ML estimates for known or invented materials (not simulated directly):

According to ML-r²SCAN, hexagonal Ni3C (11-21) (P6322) has a vacuum work function of 5.08 eV. At the ML-GGA-PBEsol level, the (210) surface of Zr3Si (Pm-3n) shows a vacuum work function of 3.75 eV. According to ML-r²SCAN, the (201) surface of Ta3B2 (P4/mbm) has a vacuum work function of 4.52 eV. According to ML-r²SCAN, tetragonal CoNi5Pt2 (001) (I4/mmm) has a vacuum work function of 5.06 eV. According to ML-r²SCAN, orthorhombic ZnTi4W3 (190) (Cmcm) has a vacuum work function of 4.20 eV. At the ML-r²SCAN level, orthorhombic BaNi2Ir (010) (Cmcm) shows a vacuum work function of 1.76 eV. According to ML-r²SCAN, monoclinic CTi5Ir6 (131) (C2/m) has a vacuum work function of 4.54 eV. At the ML-GGA-PBEsol level, tetragonal VFe2Ni9 (001) (P4/mmm) shows a vacuum work function of 4.74 eV.